hexagonal ZnV$_4$AsN$_2$ (P-6); ML-r2SCAN; electrical resistivity at 300 K 76 uOhm cm
rhombohedral Zn$_9$YBaGe$_3$ (R-3); ML-r2SCAN; electrical resistivity at 300 K 36.2 uOhm cm